Machine-learning estimates, not calculations

- CSi (space group F-43m), diffusion of carbon-site niobium via carbon vacancies, 3C, neutral: ML-estimated DFT-HSE06 migration barrier 5.32 eV